Machine-learning estimates, not calculations

With estimated HSE06, we obtain for Zn on C's site next to interstitial C in diamond (C) a binding energy (attraction positive) for Zn_C(0) + C_i(0) → Zn_C–C_i(0) of 4.73 eV.

With ML-predicted HSE06, we obtain for a complex of a Nb_Si substitution and Si in place of one N atom in β-Si3N4 a complex binding energy, Nb_Si(0) + Si_N(+1) → Nb_Si–Si_N(+1) of 1.16 eV.

With surrogate HSE06, we obtain for the nearest-neighbour pair of Sn at a site normally held by Al and one Co atom in an interstitial position in wurtzite AlN [P63mc] a binding energy, neutral complex from neutral partners of 1.58 eV.

With estimated HSE06, we obtain for Al on Ge's site next to Pt on Ge's site in germanium a binding energy, neutral complex from neutral partners of 0.68 eV.

Calculations on Ta on the Ga site paired with Ta substituting for Ga in zinc-blende GaAs with estimated HSE06 yield a binding energy (positive if they attract) (Ta_Ga(0) + Ta_Ga(+1) → Ta_Ga–Ta_Ga(+1)) of 0.38 eV.

Calculations on a nearest-neighbor pair of silicon in place of one hafnium atom and molybdenum substituting for hafnium in monoclinic HfO2 with ML-HSE06 yield a binding energy (positive if they attract) (Mo_Hf(+2) + Si_Hf(+1) → Mo_Hf–Si_Hf(+3)) of 0.21 eV.

Calculations on a nearest-neighbor pair of Sr replacing a Si atom and P replacing an O atom in α-quartz SiO2 with ML-estimated HSE06 yield a complex binding energy for total charge -1 of 3.76 eV.

Calculations on scandium on the silicon site paired with interstitial cobalt in diamond cubic Si with ML-HSE06 yield a binding energy (positive if they attract) (between neutral defects) of 1.66 eV.

With ML-estimated HSE06, we obtain for a complex of B substituting for Zr and interstitial Mn in monoclinic ZrO2 a pair binding energy at total charge 0 of 1.92 eV.

Calculations on Cl replacing a N atom paired with W on the B site in cubic BN with surrogate HSE06 yield a pair binding energy (Cl_N(+2) + W_B(+3) → Cl_N–W_B(+5)) of -3.19 eV.

With estimated HSE06, we obtain for Zn on the Hf sublattice immediately neighbouring the Ge-on-Zr substitution in HfZrO4 [Pc] (an ordered alloy) a pair binding energy at total charge +1 of 0.67 eV.

Calculations on Zr on the Ga site next to a H_i interstitial in 3C-GaP with ML-estimated HSE06 yield a defect-pair binding energy for Zr_Ga(+1) + H_i(+1) → Zr_Ga–H_i(+2) of -0.1 eV.

Calculations on interstitial potassium neighboring interstitial vanadium in c-BAs with ML-predicted HSE06 yield a binding energy (positive if they attract) (Fermi level at mid-gap) of 0.01 eV.

Calculations on Sr at a Mo site beside La on the Mo site in bulk 2H-MoS2 with surrogate HSE06 yield a binding energy for all-neutral constituents of 1.2 eV.

With ML-predicted HSE06, we obtain for the nearest-neighbour pair of the H_i defect and substitutional Be on the Ti site in anatase TiO2 a complex binding energy for total charge +1 of 0.58 eV.

With ML-estimated HSE06, we obtain for Ge on the Ga sublattice with W occupying one Ga site as its nearest neighbour in wurtzite GaN a binding energy (positive if they attract) (between neutral defects) of 0.05 eV.